Surrogate-model predictions

sapphire (aluminum(III) oxide), cobalt in an interstitial position next to interstitial oxygen (Coᵢ–Oᵢ) by ML-estimated DFT-HSE06 -> binding energy for neutral defects (isolated defects minus complex) 4.13 eV
ferroelectric orthorhombic hafnium(IV) oxide, iron on the hafnium site next to nitrogen on the oxygen site (Fe(Hf)–N(O)) by ML-DFT-HSE06 -> binding energy for Fe(Hf)× + N(O)••••• → (Fe(Hf)–N(O))••••• (isolated defects minus complex) 1.52 eV
diamond cubic Si (Fd-3m), Mg on Si's site next to Sb on Si's site by ML-DFT-HSE06 -> binding energy for Mg(Si)× + Sb(Si)• → (Mg(Si)–Sb(Si))• (isolated defects minus complex) 0.68 eV
carbon (#227), substitutional silicon atom next to cobalt in an interstitial position (Si(C)–Coᵢ) by ML-estimated DFT-HSE06 -> binding energy for neutral defects (isolated defects minus complex) 0.13 eV
wurtzite ZnO (P63mc), As on O's site next to Zn on O's site by estimated DFT-HSE06 -> binding energy for As(O)′ + Zn(O)•• → (As(O)–Zn(O))• (isolated defects minus complex) 1.85 eV
4H-SiC (P63mc), Be on Si's site next to Pt on C's site by surrogate DFT-HSE06 -> binding energy for Be(Si)× + Pt(C)••• → (Be(Si)–Pt(C))••• (isolated defects minus complex) 3.95 eV
HfSiO4 (I41/amd), Ga on Hf's site next to interstitial Fe by surrogate DFT-HSE06 -> binding energy for Ga(Hf)′ + Feᵢ× → (Ga(Hf)–Feᵢ)′ (isolated defects minus complex) 0.67 eV
hexagonal gallium mononitride, silicon on the gallium site next to a vacancy on the gallium sublattice (Si(Ga)–V(Ga)) by ML-DFT-HSE06 -> binding energy for neutral defects (isolated defects minus complex) 2.66 eV
zinc-blende gallium monoarsenide, niobium on the gallium site next to zinc on the gallium site (Nb(Ga)–Zn(Ga)) by ML-estimated DFT-HSE06 -> binding energy for Nb(Ga)× + Zn(Ga)′ → (Nb(Ga)–Zn(Ga))′ (isolated defects minus complex) 0.05 eV
indium gallium zinc oxide (#10), lithium on the indium site next to phosphorus on the indium site (Li(In)–P(In)), ordered alloy phase by ML-estimated DFT-HSE06 -> binding energy for Li(In)′′ + P(In)•• → (Li(In)–P(In))× (isolated defects minus complex) 1.65 eV
2H-moly disulfide (#194), aluminum on the molybdenum site next to copper on the molybdenum site (Al(Mo)–Cu(Mo)) by estimated DFT-HSE06 -> binding energy for Al(Mo)′′ + Cu(Mo)′ → (Al(Mo)–Cu(Mo))′′′ (isolated defects minus complex) 0.12 eV
wurtzite AlN (P63mc), B on Al's site next to Mn on Al's site by ML-predicted DFT-HSE06 -> binding energy for neutral defects (isolated defects minus complex) 0.26 eV
rutile SnO2 (P42/mnm), Ca on Sn's site next to Ta on Sn's site by surrogate DFT-HSE06 -> binding energy for Ca(Sn)′′ + Ta(Sn)• → (Ca(Sn)–Ta(Sn))′ (isolated defects minus complex) 1.3 eV
α-quartz silicon(IV) oxide, fluorine on the oxygen site next to iron on the silicon site (F(O)–Fe(Si)) by ML-predicted DFT-HSE06 -> binding energy for neutral defects (isolated defects minus complex) 5.48 eV
beta-trisilicon tetranitride, selenium on the nitrogen site next to a silicon-on-nitrogen antisite (Se(N)–Si(N)) by ML-predicted DFT-HSE06 -> binding energy for Se(N)• + Si(N)′ → (Se(N)–Si(N))× (isolated defects minus complex) 0.84 eV
boron nitride (#216), carbon on the nitrogen site next to germanium on the boron site (C(N)–Ge(B)) by surrogate DFT-HSE06 -> binding energy for neutral defects (isolated defects minus complex) 5.95 eV
rutile titanium(IV) oxide, carbon on the oxygen site next to zirconium on the titanium site (C(O)–Zr(Ti)) by ML-estimated DFT-HSE06 -> binding energy for neutral defects (isolated defects minus complex) -0.13 eV
α-germanium, substitutional arsenic atom next to copper in an interstitial position (As(Ge)–Cuᵢ) by estimated DFT-HSE06 -> binding energy for As(Ge)• + Cuᵢ• + 2 e⁻ → (As(Ge)–Cuᵢ)× (isolated defects minus complex) 0.1 eV
monoclinic gallium sesquioxide, carbon on the oxygen site next to iron on the gallium site (C(O)–Fe(Ga)) by ML-predicted DFT-HSE06 -> binding energy for C(O)′ + Fe(Ga)× → (C(O)–Fe(Ga))′ (isolated defects minus complex) 0.12 eV
zinc-blende Si₀.₅Ge₀.₅ (#216), germanium-on-silicon antisite next to lithium on the silicon site (Ge(Si)–Li(Si)), ordered alloy phase by ML-predicted DFT-HSE06 -> binding energy for EF at the CBM (isolated defects minus complex) -0.04 eV
magnesium monoxide (#225), manganese on the magnesium site next to a vacancy on the magnesium sublattice (Mn(Mg)–V(Mg)) by surrogate DFT-HSE06 -> binding energy for Mn(Mg)•• + V(Mg)× → (Mn(Mg)–V(Mg))•• (isolated defects minus complex) 1.36 eV
ordered Hf₀.₅Zr₀.₅O₂ (#7), nitrogen on the oxygen site next to carbon in an interstitial position (N(O)–Cᵢ), ordered alloy phase by estimated DFT-HSE06 -> binding energy for EF at the CBM (isolated defects minus complex) -0.07 eV
zinc-blende indium monophosphide, nitrogen on the phosphorus site next to cobalt in an interstitial position (N(P)–Coᵢ) by estimated DFT-HSE06 -> binding energy for EF at the VBM (isolated defects minus complex) 0.13 eV
2H-tungsten(IV) sulfide, bromine on the sulfur site next to magnesium on the tungsten site (Br(S)–Mg(W)) by ML-estimated DFT-HSE06 -> binding energy for Br(S)• + Mg(W)′′′ → (Br(S)–Mg(W))′′ (isolated defects minus complex) 1.78 eV
Cu2O (Pn-3m), Ga on Cu's site next to P on Cu's site by ML-predicted DFT-HSE06 -> binding energy for neutral defects (isolated defects minus complex) 0.3 eV
rhombohedral lanthanum aluminium oxide (#167), calcium on the lanthanum site next to nitrogen in an interstitial position (Ca(La)–Nᵢ) by ML-predicted DFT-HSE06 -> binding energy for Ca(La)′ + Nᵢ•• → (Ca(La)–Nᵢ)• (isolated defects minus complex) 0.92 eV